LaMg4Ga2Cu5S11 (I-4); ML-r²SCAN (remark: without LO-TO splitting); top zone-centre optical mode: 379 cm^-1
CuRbSe (Cmcm, No. 63); ML-r2SCAN+rVV10 (remark: without LO-TO splitting); top zone-centre optical mode: 301 cm^-1